Estimated by a model fitted to DFT

surrogate r²SCAN predicts that Ru<sub>i</sub> migration in monoclinic HfO<sub>2</sub> (charge state +3) has a migration barrier of 3.42 eV.

ML-estimated r²SCAN predicts that P<sub>i</sub> migration in zinc-blende SeZn (charge state +1) has a migration barrier of 0.72 eV.